Neural-network predictions (not first-principles results).

We ran ML-r2SCAN on BaLa₄Gd₄PdO₁₄ (space group P1̄) and found that its hole effective mass mh* is 5.9 m_0.
We ran ML-r2SCAN+rVV10 on Mg₂₇Te₁₆Se₇S₄ (space group R3m) and found that its hole effective mass mh* is 1.14 m_0.